Neural-network predictions (not simulated directly).

Calculations on the (110) surface of tetragonal Ba$_{4}$H$_{22}$Ru$_{6}$Pt (space group I$\bar{4}$) with ML-r²SCAN+rVV10 yield an ionization energy of 3.69 eV.